Rough figures, taken from calculations and perturbed at random

Formula & Symmetry & System & Method & Remark & Result \\
\hline
zircon-type hafnium silicate & - & Si–Y defect pair (Si_Hf–Y_Hf) & approximate DFT-HSE06 & the host may rearrange around Si_Hf–Y_Hf(+1) & (+1/0) thermodynamic transition level above the valence band edge 0.66 eV \\
zinc-blende GaAs & F-43m & Be on Ga's site next to Cu on Ga's site & approximate DFT-HSE06 & - & binding energy E_b ((Be_Ga-Cu_Ga)^{-1} from Be_Ga^{-1} + Cu_Ga^{0}, > 0 is attractive) -0.43 eV \\
monoclinic zirconia & - & F–La defect pair (F_O–La_Zr) & approximate DFT-HSE06 & the host may rearrange around F_O–La_Zr(+2) & (+2/+1) thermodynamic transition level below the conduction band edge 5.03 eV \\
β-gallium oxide & - & diffusion of the Be_Ga-V_Ga complex, -4 charge state & approximate DFT-r2SCAN & The guest and the vacancy have formal charges of one sign, so they may repel, and be kept together only by the definition & migration barrier E_m in the [0 0 1] direction 1.79 eV \\
bulk 2H-tungsten diselenide & - & diffusion of interstitial Ti, +2 charge state, unpaired electrons: 2 & approximate DFT-HSE06 & r2SCAN's barrier changed by -0.13 eV from the smaller supercell to the larger, so it may not be converged in the cell's size & migration barrier in the (0 0 1) plane 0.91 eV \\
bixbyite indium oxide & Ia-3 & Zn–vacancy defect pair (Zn_In–V_In) & approximate DFT-HSE06 & the host may rearrange around Zn_In–v_In(+2); the host may rearrange around Zn_In(+1); the host may rearrange around v_In(+1) & binding energy E_b ((Zn_In-V_In)^{+2} from Zn_In^{+1} + V_In^{+1}, > 0 is attractive) 0.99 eV \\
alpha-quartz SiO2 & P3221 & Mg on Si's site next to N on O's site & approximate DFT-HSE06 & Mg_Si–N_O can rearrange into a lower defect & binding energy E_b ((Mg_Si-N_O)^{-1} from Mg_Si^{-1} + N_O^{0}, > 0 is attractive) 1.13 eV \\
4H-SiC & P63mc & B on C's site next to Ga on Si's site & approximate DFT-HSE06 & - & binding energy E_b (neutral defects, > 0 is attractive) 1.45 eV \\
monoclinic hafnium oxide & P21/c & Lu–vacancy defect pair (Lu_Hf–V_O) & approximate DFT-HSE06 & - & (0/-1) thermodynamic transition level above the valence band edge 4.43 eV \\
wurtzite gallium nitride & - & Li–Si defect pair (Li_Ga–Si_Ga) & approximate DFT-HSE06 & - & binding energy E_b ((Li_Ga-Si_Ga)^{0} from Li_Ga^{-1} + Si_Ga^{+1}, > 0 is attractive) 0.51 eV \\
θ-Al2O3 & C2/m & Ga on Al's site next to Si on Al's site & approximate DFT-HSE06 & - & (+1/-1) thermodynamic transition level above the valence band edge 5.46 eV \\
ordered ferroelectric HZO & - & diffusion of interstitial Zn, neutral & approximate DFT-r2SCAN & - & migration barrier E_m in the [1 0 0] direction 1.74 eV \\
wurtzite aluminum nitride & - & diffusion of interstitial Ag, +1 charge state & approximate DFT-HSE06 & - & migration barrier in the (0 0 1) plane 1.06 eV \\
β-silicon nitride & - & Si–O defect pair (Si_N–O_i) & approximate DFT-HSE06 & Si_N–O_i can rearrange into a lower defect; the host may rearrange around O_i(-2) & binding energy E_b ((Si_N-O_i)^{-1} from Si_N^{+1} + O_i^{-2}, > 0 is attractive) 3.34 eV \\
bulk 2H-molybdenum disulfide & - & diffusion of the O_S-V_S complex, neutral & approximate DFT-HSE06 & At the highest saddle the closed shell isn't the lowest electronic state; If the spin changes on the way, to 2 unpaired electrons, the barrier in r2SCAN could be as low as 2.74 eV; If the spin changes on the way, to 2 unpaired electrons, the barrier in HSE06 could be as low as 2.54 eV & migration barrier in the (0 0 1) plane 3.02 eV \\
zircon-type ZrSiO4 & - & N on the O site & approximate DFT-HSE06 & - & (0/-1) thermodynamic transition level above the valence band edge 2.78 eV \\
tungstenite (tungsten disulfide) & P63/mmc & O–vacancy defect pair (O_S–V_W) & approximate DFT-HSE06 & O_S–v_W(-3) may not be converged; v_W(-3) may not be converged & binding energy E_b (Fermi energy at the conduction band edge, > 0 is attractive) 0.48 eV \\
diamond-cubic germanium & - & N–vacancy defect pair (N_Ge–V_Ge) & approximate DFT-HSE06 & - & binding energy E_b ((N_Ge-V_Ge)^{-2} from N_Ge^{0} + V_Ge^{-2}, > 0 is attractive) 2.11 eV \\
boron nitride & F-43m & Mg–H defect pair (Mg_B–H_i) & approximate DFT-HSE06 & - & (+1/0) thermodynamic transition level below the conduction band edge 5.92 eV \\
IGZO & P2/m & N–vacancy defect pair (N_O–V_In), ordered alloy phase & approximate DFT-HSE06 & N_O–v_In(+4) may not be converged; N_O(+5) may not be converged; the host may rearrange around v_In(0) & binding energy E_b (Fermi energy at the valence band edge, > 0 is attractive) 4.98 eV \\
cubic diamond (carbon) & - & B–Sn defect pair (B_C–Sn_C) & approximate DFT-HSE06 & - & (+1/0) thermodynamic transition level above the valence band edge 1.3 eV \\
Sc2O3 & Ia-3 & H migration by the interstitial mechanism, bixbyite, charge +1 & approximate DFT-r2SCAN & - & migration barrier for 3D percolation 0.75 eV \\
silicon-I & - & vacancy–F defect pair (V_Si–F_i) & approximate DFT-HSE06 & - & binding energy E_b ((V_Si-F_i)^{-1} from V_Si^{0} + F_i^{-1}, > 0 is attractive) 2.89 eV \\
anatase titanium dioxide & - & F–Nb defect pair (F_O–Nb_Ti) & approximate DFT-HSE06 & - & binding energy E_b (neutral defects, > 0 is attractive) -0.23 eV \\